Machine-learning estimates for known or invented materials (not calculations).

[ML-r2SCAN+rVV10 with HSE06 band edges] Pnma AlO2H(100) on I41/amd ThGeO4(100): valence band offset of AlO2H with respect to ThGeO4 = 0.2 eV
[ML-r2SCAN+rVV10] MnGaH3Os2Rh in C2/c, monoclinic: predicted energy band gap = 0.0 eV
[an ML model of the study of a defect (r2SCAN, against HSE06's band edges)] CaSiAs2S6 in P2/c, monoclinic, As_Si (remark: further charges may be stable): E_f(defect) at EF = (EV + EC)/2 for the most favorable chemical potentials = 0.8 eV
[ML-HSE06] Zn16SbP7N24 in Pm, (011) surface, from the bulk band edges: ionization energy = 5.8 eV
[ML-r2SCAN] Sr2PdZrO6 in Fm-3m, cubic: B0 = 177 GPa
[ML-r2SCAN] amorphous zirconium-niobium-boron (85 at.% Zr, 5 at.% Nb and 10 at.% B) (remark: a learned potential made the glass): ΔE_form = 0.0 eV atom⁻¹
[ML-r2SCAN] RaHg in Cmcm, orthorhombic: G = 8 GPa
[ML-r2SCAN] YbY2SiGe3Pd4 in P3m1, trigonal: B0 = 108 GPa
[ML-r2SCAN+rVV10] bilayer Mg3Cu2O4Br2 (remark: this method failed a lab check): work of adhesion (Wad) = 0.29 J/m²
[ML-r2SCAN+rVV10 with HSE06 band edges] monoclinic Ga2O3(100) on hexagonal SrIn2P2(0001): valence band offset of Ga2O3 with respect to SrIn2P2 = -3.6 eV
[an ML model of a dielectric-dependent hybrid + spin-orbit coupling] β-Ga0.5Al1.5O3/β-In0.5Al0.5GaO3 grown on β-Ga2O3(−201) (remark: this method failed a lab check): conduction band offset of β-Al0.5In0.5GaO3 with respect to β-Al1.5Ga0.5O3 = -1.1 eV
[ML-HSE06] Ag4Te2SeS in P-1, triclinic: predicted energy band gap = 0.0 eV
[ML-r2SCAN+rVV10] Cs2TlCu2Cl7 in I4/mmm: Drude plasma energy ħΩ_p = 1.6 eV
[ML-r2SCAN] Mg2Zn4RhGe3 in P-4m2, tetragonal: Drude plasma energy ħΩ_p = 4.6 eV
[ML-r2SCAN+rVV10] Cs2Mg3TeS3 in Pna2_1, orthorhombic, (100)-oriented surface: ionization energy = 3.8 eV
[ML-r2SCAN] Ta2Ni7 in C2/m, monoclinic: B0 = 241 GPa
[ML-r2SCAN+rVV10] Ni2ZnAs2 in P3m1, trigonal, (11-20)-oriented surface: work function φ = 4.9 eV
[ML-r2SCAN+U] Na2MnGeO4 in Pc, monoclinic: me* = 0.4 m_e
[ML-r2SCAN with HSE06 band edges] ordered Cd0.75Zn0.25S in P-43m, cubic, F_S, growth conditions giving the lowest defect formation energy (remark: further charges may be stable): E_form (EF at midgap) = 0.5 eV
[ML-r2SCAN with hybrid band edges] a-Ta2O3/ML MoS2 interface (remark: a learned potential made the glass; this method failed a lab check): conduction band offset of Ta2O3 with respect to MoS2 = 1.3 eV
[ML-r2SCAN] SrMg/a-ZrO2 gate stack (remark: a learned potential made the glass): unrelaxed work of adhesion = 2.7 J/m²
[ML-PBEsol] Cu2CoSe4 in C2/m, (001) surface: work function φ = 5.2 eV
[ML-r2SCAN with HSE06 band edges] lithium orthothioborate in Pnma, orthorhombic, P_S, growth conditions giving the lowest defect formation energy (remark: further charges may be stable): E_form (EF at midgap) = 2.6 eV
[ML-r2SCAN+rVV10] monolayer WS2 on VS2: rigid work of separation = 0.3 J/m²
[ML-HSE06] non-crystalline gallium-silicon-selenium (16 at.% Ga, 20 at.% Si and 64 at.% Se) (remark: a learned potential made the glass): predicted band gap Eg excluding band-tail states = 2.6 eV
[ML-r2SCAN+rVV10 with HSE06 band edges] tetragonal AgInSe2(110) on cubic LaN(100): valence band offset of AgInSe2 with respect to LaN = -0.2 eV
[ML-r2SCAN with HSE06 band edges] YZnPO in R-3m, rhombohedral, S_P, growth conditions giving the lowest defect formation energy (remark: further charges may be stable): E_form (EF at midgap) = 1.1 eV
[ML-r2SCAN] TlAgSeO4 in I-4, tetragonal, (130)-oriented surface: surface formation energy = 0.2 J/m²
[ML-r2SCAN+rVV10] HfAlScOxNy glass (Hf:Al:Sc = 74:17:9, O:N = 68:32) (remark: a learned potential made the glass): mass density (ρ) = 8.6 g/cm3
[ML-r2SCAN+rVV10] Pb3Hf2O9F2 in C2/c: mh = 4 m_e
[ML-r2SCAN] Ca8BiIn15O32 in R-3m, rhombohedral: formation enthalpy = -2.2 eV atom⁻¹
[ML-r2SCAN] CoRu/a-HfO2 gate stack (remark: a learned potential made the glass; this method failed a lab check): effective metal work function = 4.4 eV